Approximate values from a learned model for materials that may not exist (not first-principles results)

We ran ML-DFT (r2SCAN) on the (010) face of vaterite-type erbium orthoborate (space group C2/c) (remark: 4f levels left out) and found that its valence band maximum below the vacuum level is 6.53 eV.

When the (10-1) surface of BiSc3Ge6Te12 (space group P-1) is calculated with ML-DFT (r2SCAN), the valence band maximum below the vacuum level is 4.89 eV.

We ran ML-DFT (r2SCAN) on the (100) face of Fr₄OsO₄ (space group I4/m) and found that its valence band maximum below the vacuum level is 1.72 eV.

When the (0001) face of SrSnF₆ (space group R3̄) is calculated with ML-DFT (r2SCAN), the valence band maximum below the vacuum level is 9.83 eV.

We ran ML-DFT (r2SCAN) on the (001) surface of La6O8(O2) (space group P21/c) and found that its valence band maximum below the vacuum level is 5.03 eV.

We ran ML-r2SCAN+rVV10 on the (100) face of TaOCl₃ (space group P2₁/m) and found that its valence band maximum below the vacuum level is 8.30 eV.

When the (10-12) surface of Ca3BN3 (space group P63/m) is calculated with ML-DFT (r2SCAN), the valence band maximum below the vacuum level is 2.47 eV.

When the (10-14) surface of NaLaTe2 (space group R-3m) is calculated with ML-r2SCAN+rVV10, the valence band maximum below the vacuum level is 5.02 eV.

When the (111) face of LiSrCaSiO₄F (space group Fmmm) is calculated with ML-DFT (r2SCAN), the valence band maximum below the vacuum level is 5.18 eV.

When the (100) face of CsScP₂Se₇ (space group C2) is calculated with ML-r2SCAN+rVV10, the valence band maximum below the vacuum level is 5.41 eV.

We ran ML-DFT (r2SCAN) on the (10-10) surface of LiBeCl3 (space group R-3) and found that its valence band maximum below the vacuum level is 8.05 eV.

We ran ML-r2SCAN+U+rVV10 on the (110) face of In₃PuBr₆ (space group P2₁/c) and found that its valence band maximum below the vacuum level is 5.76 eV.

When the (201̄) face of Ba₂S₂(S₂) (space group C2/m) is calculated with ML-DFT (r2SCAN), the valence band maximum below the vacuum level is 4.66 eV.

When the (121) surface of LaMgO2F (space group Pnma) is calculated with ML-DFT (r2SCAN), the valence band maximum below the vacuum level is 5.75 eV.

When the (010) face of K₄Na₈I₃Cl₉ (space group P1) is calculated with ML-DFT (r2SCAN), the valence band maximum below the vacuum level is 5.80 eV.

When the (1110) face of RbCuMnTe₂ (space group I4̄m2) is calculated with ML-DFT (r2SCAN), the valence band maximum below the vacuum level is 4.10 eV.